Output of a DFT surrogate for materials that may not exist

ML-r2SCAN+rVV10 run on Mg5TeS4 (space group I-4m2), at 300 K finished: phonon thermal conductivity of the isotopically pure crystal = 11 W m-1 K-1